Estimates, from a fitted model

Columns: ML-estimated Debye temperature θ_D [K]; ML-estimated mean atomic volume [Å³]; ML-estimated total thermal conductivity [W m⁻¹ K⁻¹]
Ba3Ge2P4: 270, 29, 1.6
Heusler InPd2Ti: 240, 16.3, 8
Re-Pt compound Re0.3Pt0.7: 340, 14.8, 45
Si2Os: 490, 14.0, 20
barium tin arsenide BaSnAs: 200, 33, 7.1
Ag-Ir compound AgIr: 280, 15.4, 48
Sm2Na2B2SO10: 440, 12.1, 1.5
Fe3Nb4S16: 300, 19.1, 4.4